Compound, Space group, Functional, E(next same-spin CB) − E(lowest CB) [eV]
triclinic MgGa2B2MoF12, "P-1, no. 2", ML-r2SCAN+U, 0.42
Ca3PuO6, R-3, ML-r2SCAN meta-GGA, 0.00
rhombohedral MgMn2MoO6, "R3, no. 146", ML-r2SCAN+U, 0.22
monoclinic Ta14Al9Cr3O48, "P21/m, no. 11", ML-r2SCAN+U, 0.02